Q: What does ML-r²SCAN+rVV10 give for Hf7PbO16 (P1)?
A: The modulus of elasticity in shear is 92 GPa.

Q: What does ML-DFT (r2SCAN) give for V6AgAuS10 (Fm-3m)?
A: The modulus of elasticity in shear is 31.4 GPa.